β-Ga0.75Al1.25O3/β-Ga1.75In0.25O3 heterojunction, coherently strained to (010)-oriented β-Al1.5In0.25Ga0.25O3
functional: an ML model of a dielectric-dependent hybrid with spin–orbit coupling
remark: this method failed a lab check
ΔE_v (β-Al1.25Ga0.75O3 relative to β-In0.25Ga1.75O3): -0.08 eV